# Learned estimates of DFT results for real and hypothetical materials (not first-principles results)

melt-quenched amorphous Ge20Sb7Se73 (at.%) was studied in ML-r2SCAN+D3 (remark: a learned potential made the glass), where its predicted electronic band gap ignoring tail states equals 1.68 eV.
Within ML-DFT (r2SCAN), melt-quenched amorphous MgO–La2O3–SiO2 (67.8 mol% MgO, 14.9 mol% La2O3, 17.2 mol% SiO2) (remark: a learned potential made the glass) is found to have a predicted E_g including tail states of 3.92 eV.